{"formula": "Ca3 O8 Ta2", "sg": "I-4", "xc": "ML-HSE06", "estimated band gap [eV]": 6.05}
{"formula": "I4 Sr1 Zn1", "sg": "P21/c", "xc": "ML-HSE06", "estimated band gap [eV]": 4.11}
{"formula": "(KrF2)2·HF", "sg": "Cm", "xc": "ML-HSE06", "estimated band gap [eV]": 4.87}
{"formula": "Li2Cd19Si6O32", "sg": "R3m", "xc": "ML-HSE06", "estimated band gap [eV]": 2.34}
{"formula": "C12H36Cl2HfP4", "sg": "I-42m", "xc": "ML-HSE06", "estimated band gap [eV]": 4.91}
{"formula": "Mg1 N2 Sr1 Yb2", "sg": "R3", "xc": "ML-HSE06", "estimated band gap [eV]": 0.07}
{"formula": "HfMoO4", "sg": "C2/m", "xc": "ML-HSE06", "estimated band gap [eV]": 1.31}
{"formula": "Nb4VTe8", "sg": "Pmm2", "xc": "ML-HSE06", "estimated band gap [eV]": 0.00}
{"formula": "Br1 Cl2 Mg1 Rb1", "sg": "P4/mmm", "xc": "ML-HSE06", "estimated band gap [eV]": 5.09}
{"formula": "KTl2SbCl6", "sg": "R3", "xc": "ML-HSE06", "estimated band gap [eV]": 4.06}
{"formula": "Cs2 Se4 Sn1 Zn1", "sg": "P-1", "xc": "ML-HSE06", "estimated band gap [eV]": 2.76}
{"formula": "C14H16N6O2", "sg": "Cc", "xc": "ML-HSE06", "estimated band gap [eV]": 3.92}